Read every value below as a machine-learned estimate of what the stated method would give, not as a calculation or measurement. Some random noise has been added.

For one aluminum atom in place of a host Si atom in the interfacial region of Pb/Si(111) (remark: an idealized interface), the segregation energy (best interface site versus semiconductor bulk, negative values favour pile-up) expected from ML-r2SCAN is -0.8 eV.
Within the ML-HSE06 approximation, the E_bind (energy cost of separating the pair) for neutral defects for a pair made of indium on the germanium site and boron on the silicon site (In_Ge–B_Si) in zinc-blende Si0.5Ge0.5 (ordered alloy structure) takes the value 0.0 eV.
The ML-HSE06 functional places the binding energy (positive if they attract) (between neutral defects) for Ca on Si's site next to Mg on Ge's site in zinc-blende SiGe (F-43m, an ordered alloy) at about 2.6 eV.
The predicted segregation energy (best interface site versus semiconductor bulk, negative values favour pile-up) for an interface between NbGe2 and Ge(110) containing the Na_i defect (remark: an idealized interface), using ML-r2SCAN, is -1.8 eV.
For the F_i defect in the interfacial region of Nb/Ge(001) (remark: an idealized interface), ML-r2SCAN gives the segregation energy (negative when the best interface site is more stable than a site inside the semiconductor) as -1.1 eV.
For the Co(0001)/ThO2(111) interface with boron at a coverage of 1/4 ML (remark: this method failed a lab check: a work of adhesion's change between two substrates), we find the ML-r2SCAN+rVV10 relaxed separation work to be about 1.6 J/m2.
For N-site Sb adjacent to Ga-site Si in GaN, the binding energy (positive if they attract) (between neutral defects) at the ML-HSE06 level of theory is about 0.1 eV.
With the ML-HSE06 functional, the pair binding energy (energy cost of separating the pair) for neutral defects for Ga on the Si site adjacent to Sc on the Si site in zinc-blende SiGe (long-range-ordered alloy) works out to about 0.3 eV.
For Na(110) bonded to SrF2(111) with an amount of sulfur equivalent to 1.00 ML in between (remark: this method failed a lab check: a work of adhesion's change between two substrates), ML-r2SCAN+rVV10 gives the relaxed separation energy per unit area as 0.2 J/m2.
The table lists the ML-HSE06 pairwise binding energy for the nearest-neighbour configuration of one niobium atom in place of a host W atom and a single copper adatom in ML WSe2 (remark: all defects neutral) as 2.1 eV.
For substitutional Se next to interstitial Cr (Se_Ge–Crᵢ) in diamond-cubic germanium, ML-HSE06 gives the E_b (neutral defects, positive means attraction) as 1.0 eV.
The ML-r2SCAN result for the bulk-to-interface segregation energy of the TaNi2Ga/Ge(001) interface with the tin-on-Ge substitution (remark: an idealized interface) is -0.4 eV.
Checked the ML-r2SCAN+rVV10 relaxed interfacial work of separation for the Ru(0001)/Zr-ended CaZrO3(010) stack with 5.2 atoms of manganese per square nanometre between the layers (remark: this method failed a lab check: a work of adhesion's change between two substrates) and got about 2.47 J/m2.
ML-HSE06 | a pair made of zinc-site platinum and an interstitial scandium atom (Pt_Zn–Scᵢ) in wurtzite ZnO (P6₃mc) | binding energy (positive if they attract) (between neutral defects) | about 3.70 eV
